# A fitted model's guesses for possibly hypothetical materials (not calculations)

| Crystal | Symmetry | Method | Highest polar longitudinal frequency [cm-1] |
|---|---|---|---|
| Sr3CaTi2Pt2O12 | C2/m | ML-r²SCAN | 818 |